These calculated values have been blurred a little, so none is exact

We ran approximate HSE06 on a complex of substitutional P on the C sublattice and S replacing a C atom in 4H-SiC (P63mc) and found that its binding energy of the complex formed via P_C(+1) + S_C(0) → P_C–S_C(+1) is -0.04 eV.
We ran approximate HSE06 on the nearest-neighbour pair of the La-on-Zr substitution and the Ge-on-Zr substitution in monoclinic ZrO2 (remark: the host may rearrange around Ge_Zr–La_Zr(+1)) and found that its +1/0 level relative to the VBM is 0.09 eV.